crystal  space group  method  valence spin splitting coefficient α [eV Å]
C15H15N3OMo  P-1  ML-r2SCAN + spin-orbit coupling  0.0000